These calculated values have been blurred a little, so none is exact.

Note on Cu in Mo at 400 K: segregation energy at the deepest site with approximate r2SCAN is about -1.12 eV.
With approximate r2SCAN, the segregation energy at the deepest site for Au in Pt at 500 K is about -0.4 eV.
Modelling Nb in the Cu matrix (T = 500 K) with approximate r2SCAN, one finds that the segregation energy at the deepest site is about -1.0 eV.
The value we adopt for the approximate r2SCAN segregation energy at the deepest site of La in the Pd matrix (T = 800 K) is -1.1 eV.
Question: For Hg in W at 750 K, what is the segregation energy at the deepest site in approximate r2SCAN? Answer: -2.11 eV.
Modelling Al in Pd at 800 K with approximate r2SCAN, one finds that the segregation energy at the deepest site is -0.68 eV.
In the case of Ge in the Al matrix (T = 850 K), the segregation energy at the deepest site from approximate r2SCAN is -0.48 eV.
Result for Br in the Ag matrix (T = 650 K), approximate r2SCAN level, segregation energy at the deepest site: -0.7 eV.
The value we adopt for the approximate r2SCAN segregation energy at the deepest site of Cr in W at 500 K is -0.54 eV.
Next is Ru in the Mo matrix (T = 650 K), where approximate r2SCAN puts the segregation energy at the deepest site at -1.45 eV.
Q: What is the approximate r2SCAN segregation energy at the deepest site for Se in the Mo matrix (T = 750 K)? A: -1.9 eV.
[approximate r2SCAN] The segregation energy at the deepest site for C in the Ir matrix (T = 900 K) is -1.67 eV.
